Machine-learning estimates, not calculations

ML-predicted HSE06 run on monoclinic hafnium oxide in P2_1/c, Fe–Mg defect pair (Fe_i–Mg_Hf) finished: binding energy Eb for Mg_Hf^{-} + Fe_i^{3+} -> (Mg_Hf–Fe_i)^{2+} (isolated defects minus complex) = 2.79 eV